Predictions of a model fitted to DFT for materials that may not exist:

In3Al13S21 (space group Cm) | ML-HSE06 | electronic permittivity: 4.83